iridium (001)–4H-structured silicon carbide (101̄0) interface / ML-r²SCAN+rVV10 (remark: this method failed a lab check) / work of separation W_sep 4.33 J m⁻²
Mn₅Si₃/H-terminated diamond (111) contact / ML-r2SCAN / interfacial energy 2.07 J m⁻²
KNaVBr₂F₄ (Fmmm, no. 69) / ML-r²SCAN+U / electron band mass 13.6 mₑ
amorphous Ti₀.₇₃Ta₀.₁₇Nb₀.₁O₂.₁₃₅ / ML-r²SCAN+rVV10 (remark: a learned potential made the glass) / formation energy per atom (E_form) -3.20 eV/atom
K2VSbS5 (P21/m) / ML-r²SCAN+rVV10 / estimated band-gap energy 1.54 eV
Sr3Ge2B6O16 (P-1), (-112) surface / ML-r2SCAN / valence band maximum below the vacuum level 6.36 eV
amorphous B₀.₆₆Ti₀.₃₄O₁.₆₇ / ML-r²SCAN+rVV10 (remark: a learned potential made the glass) / E-modulus 56 GPa
Ni-Ru-Ir compound Ni₂RuIr₂ (Immm, no. 71) / ML-r2SCAN / compression modulus 297 GPa
ordered Pt₃Sn₀.₅Ge₀.₅ (P4/mmm, no. 123) / ML-r2SCAN / estimated band-gap energy 0.00 eV
cubic beryllium selenide (111)A covered by cubic aluminum (111), lattice match 3 / ML-r²SCAN+rVV10 with HSE06 band edges (remark: this method failed a lab check) / Schottky barrier Φn 1.55 eV
scandium beryllium vanadium oxide (ScBe₂VO₆) (P1̄, no. 2), (100) slab, from the bulk band edges / ML-HSE06 / valence band maximum below the vacuum level 8.67 eV
LaCeHg4Te3Se2 (Cm) / ML-r²SCAN+rVV10 / formation energy per atom -0.90 eV/atom
Ca₀.₅Ba₀.₅TiO₃–lanthanum aluminate heterointerface, (001) orientation, at the in-plane lattice constant of LaAl₀.₇₅Sc₀.₂₅O₃ / an ML model of a dielectric-dependent hybrid+SOC (remark: this method failed a lab check) / band offset VBM(first layer) − VBM(second layer) 0.22 eV
amorphous In₀.₅₈Pb₀.₄₂O₁.₂₉ / ML-r²SCAN+rVV10 (remark: a learned potential made the glass) / ρ 7.48 g cm⁻³
trigonal SrZn₂As₂ (101̄1) deposited on rhombohedral nickel bromide (0001) / ML-r²SCAN+rVV10 with HSE06 band edges / band offset VBM(film) − VBM(substrate) 2.48 eV
zirconium indium antimonide (Zr₂InSb₂) (P4/mbm, no. 127) / ML-HSE06+D3 / estimated band-gap energy 0.00 eV
Al0.75Ga0.25Sb/Si0.53125Ge0.46875 on Ge(110) / ML-HSE06+SOC (remark: this method failed a lab check) / band offset VBM(first layer) − VBM(second layer) 0.62 eV
LaCo₂PN (Cmcm, no. 63) / ML-r2SCAN / formation energy per atom -0.86 eV/atom
hexagonal silicon nitride (101̄0) with a trigonal SrGeTeO₆ (112̄2) overlayer / ML-r²SCAN+rVV10 (remark: this method failed a lab check) / work of separation W_sep 2.47 J m⁻²
Ti(0001) on CaO(001) (rock salt structure) / ML-r²SCAN+rVV10 with HSE06 band edges / Schottky barrier Φn 1.04 eV
Ni-Ru-Rh compound NiRuRh₂ (Pmmm, no. 47) / ML-r2SCAN / estimated band-gap energy 0.00 eV
osmium tantalum germanide (Os₂TaGe) (Fm3̄m, no. 225), (331) slab / ML-r2SCAN / work function φ 4.67 eV
SrPtS2 (Cmcm), neutral S vacancy, S-rich / ML-r2SCAN / formation energy 2.51 eV
amorphous Sn₀.₅₉Zn₀.₂₈Al₀.₀₉Ga₀.₀₄O₁.₆₅₅ / ML-r2SCAN (remark: a learned potential made the glass) / static dielectric constant 14.0